ML estimates for materials that may not exist.

formula & theory & remark & conduction-band offset ΔE$_c$ (insulator minus the semiconductor) [eV] \\
\hline
a-Pr$_{0.8}$Zr$_{0.2}$O$_{1.6}$/4H-SiC & ML-r²SCAN with hybrid band edges & a learned potential made the glass; this method failed a lab check; 4f levels left out & 0.0 \\